Estimates for ideal, clean interfaces

Crystal, Theory, Work of separation per unit area [J/m²]
FeB(210) (Pnma) deposited on IrGe4(10-10) (P3_121), ML-estimated r²SCAN+rVV10, 2.3